Estimates, from a fitted model

For each compound: ML-estimated elastic modulus [GPa]; ML-estimated mean atomic volume [Å³/atom]
ZnS0.9Se0.1 is 87, 20.0
CeRuSb0.44P0.56 is 128, 20.7
Mn3S is 144, 13.23
NaSi2P3 is 66, 20.6
YAgGe is 138, 20.4
Ti0.51Ta0.49C0.94 is 521, 10.68
P63/mmc Zr3GeSi2 is 229, 17.85
TiMnP is 274, 12.98
AlEr2 is 83, 25.2
Mo2O is 223, 12.32
Ti0.19Ta0.81C is 525, 10.82
ClNiSi is 80, 17.05
ZnDy4P4S is 121, 22.1
Au3Si is 72, 16.42
Sc2V8C9O is 368, 10.11
Dy2Hf3Si4 is 192, 19.05
CaIr1.96Ni0.04Si2 is 214, 16.48
Ta0.8Nb0.2C is 506, 10.95
F-43m MgSe0.7O0.3 is 97, 18.39
Li2HgO2 is 61, 12.66
Sr0.95Eu0.05ZnSi is 88, 24.5
Ti5O6 is 252, 10.34
BaTm2Ge2 is 84, 27.9
Cr2.85V0.15C2 is 413, 8.93
Hf7Nb3Sr7O3 is 83, 24.7
C2/m Al2C2O7 is 177, 9.58
Al0.912Si0.108Co0.245Ni0.735 is 221, 12.15
Pt4.6Rh1.4 is 214, 14.70
Nb0.92V0.08C is 480, 10.99
Eu13Zn126 is 121, 16.51
Pr3NbO7 is 169, 14.50
TaAu is 211, 17.28